SnAgLu in P63mc by ML-r2SCAN -> bulk modulus 82 GPa
Ti6C2OCl3 in C2/m by ML-r2SCAN -> bulk modulus 78 GPa
Pd2MnSc3 in Pmmm by ML-r2SCAN -> bulk modulus 94 GPa
CuCdO2 in Cmc21 by ML-r2SCAN -> bulk modulus 124 GPa
SrB2Te2S6 in P-1 by ML-r2SCAN+rVV10 -> bulk modulus 16 GPa
Zn2SiF8 in C2/m by ML-r2SCAN+U -> bulk modulus 89 GPa
Ti3Ir4In in P4/mmm by ML-r2SCAN -> bulk modulus 233 GPa
Y6PdAs2 in P-62m by ML-r2SCAN+rVV10 -> bulk modulus 72 GPa
Au3PdMn4 in Pmm2 by ML-r2SCAN -> bulk modulus 124 GPa
TiAl2Ba3O9 in P-3m1 by ML-r2SCAN+U -> bulk modulus 155 GPa
Ir4FeV in C2/m by ML-r2SCAN -> bulk modulus 300 GPa
Ga2BiSb in P-4m2 by ML-r2SCAN+rVV10 -> bulk modulus 50 GPa
Ir8Al2Lu3Ho3Ce4 in R3m by ML-r2SCAN -> bulk modulus 111 GPa
Mg4PtGa3 in Pmm2 by ML-r2SCAN -> bulk modulus 64 GPa
HfY3Sb4 in Cmmm by ML-r2SCAN -> bulk modulus 73 GPa
WMoGaSe3O3 in Aea2 by ML-r2SCAN -> bulk modulus 42 GPa